Estimates for ideal, clean interfaces

Compound	Theory	Remark	Result
P63/mmc Ti3SiC2(0001) on P6/mmm YbSi2(10-11)	ML-predicted r2SCAN+rVV10	-	interface separation energy 3.39 J/m2
BaTe3(001) [P-42_1m] with a CaZn2P2(10-11) [P-3m1] overlayer	ML-predicted r2SCAN+rVV10	-	interface separation energy 0.34 J/m2
F-43m AlAs(110) on P31c Si3N4(10-10)	ML-predicted r2SCAN+rVV10	-	interface separation energy 1.88 J/m2
NiGe(011)–Ce(001) interface	ML-predicted r2SCAN+rVV10	this method has passed no lab check, and failed one on pairs that react	work of interfacial separation per unit area 3.15 J/m2
ZrSiSe(001) [P4/nmm] with a MoO2(100) [P4_2/mnm] overlayer	ML-predicted r2SCAN+rVV10	-	interface separation energy 0.29 J/m2
LaMg2(111) [Fd-3m] with a Ti2N(210) [P4_2/mnm] overlayer	ML-predicted r2SCAN+rVV10	-	interface separation energy 2.5 J/m2
I4/mmm NbPd3(101) on Fd-3m SrPd2(111)	ML-predicted r2SCAN+rVV10	-	interface separation energy 2.6 J/m2
La2O3(0001) [P-3m1] with a MgGeAs2(110) [I-42d] overlayer	ML-predicted r2SCAN+rVV10	-	interface separation energy 0.76 J/m2
KNiF3(100) [Pm-3m] with a Si(110) [Fd-3m] overlayer	ML-predicted r2SCAN+rVV10	-	interface separation energy 0.61 J/m2
HoHg(111) [Pm-3m] with an YIr2(111) [Fd-3m] overlayer	ML-predicted r2SCAN+rVV10	-	interface separation energy 3.95 J/m2
YScO3(100) [Pnma] with a Sr2B2O5(001) [P2_1/c] overlayer	ML-predicted r2SCAN+rVV10	-	interface separation energy 1.41 J/m2
P63/mmc ScTe(10-13) on R-3m GaGeTe(0001)	ML-predicted r2SCAN+rVV10	this method failed a lab check: work of separation	interface separation energy 0.69 J/m2
SrO2(001) [I4/mmm] with a TiGa3(101) [I4/mmm] overlayer	ML-predicted r2SCAN+rVV10	this method failed a lab check: work of separation	interface separation energy 4.17 J/m2
NaF(110)–Ni(001) interface	ML-predicted r2SCAN+rVV10	this method failed a lab check: a work of adhesion's change between two substrates	work of interfacial separation per unit area 0.68 J/m2
As2Te3(001) [C2/m] with a CaIn2P2(0001) [P6_3/mmc] overlayer	ML-predicted r2SCAN+rVV10	-	interface separation energy 0.99 J/m2
Ca2V2O7(001) [P-1] with a Ti5Se4(100) [I4/m] overlayer	ML-predicted r2SCAN+rVV10	this method failed a lab check: work of separation	interface separation energy 0.88 J/m2
Fm-3m ZrB12(110) on I41/amd TiO2(101)	ML-predicted r2SCAN+rVV10	this method failed a lab check: work of separation	interface separation energy 2 J/m2
HfTe2(0001) [P-3m1] with an YbIn(111) [Pm-3m] overlayer	ML-predicted r2SCAN+rVV10	-	interface separation energy 1.02 J/m2
Sb2Te(0001) [P-3m1] with an YPd3(111) [Pm-3m] overlayer	ML-predicted r2SCAN+rVV10	-	interface separation energy 1.64 J/m2
Pnma SrNbO3(010) on Pm-3m Ni3Ge(100)	ML-predicted r2SCAN+rVV10	-	interface separation energy 3.17 J/m2
I41/amd YSi2(103) on P4/mmm TaRu(110)	ML-predicted r2SCAN+rVV10	-	interface separation energy 3.61 J/m2
YPd3(100) [Pm-3m] with a PdCoO2(01-15) [R-3m] overlayer	ML-predicted r2SCAN+rVV10	-	interface separation energy 3.02 J/m2
K2PtS2(011) [Immm] with a VRh3(110) [Pm-3m] overlayer	ML-predicted r2SCAN+rVV10	this method failed a lab check: work of separation	interface separation energy 1.31 J/m2
Fm-3m LaMg3(100) on Pm-3m LaSn3(110)	ML-predicted r2SCAN+rVV10	-	interface separation energy 1.95 J/m2